entry: AgHgInS3 | ML-estimated Vickers hardness H_V | 0.90 GPa
entry: HfTaNbVCoC5 | ML-estimated Vickers hardness H_V | 35.1 GPa
entry: NbTiCe0.2Zr0.8 | ML-estimated Vickers hardness H_V | 2.16 GPa
entry: TbZr4C3Ru3Se2 | ML-estimated Vickers hardness H_V | 3.67 GPa
entry: V3.11Ge0.89 | ML-estimated Vickers hardness H_V | 8.6 GPa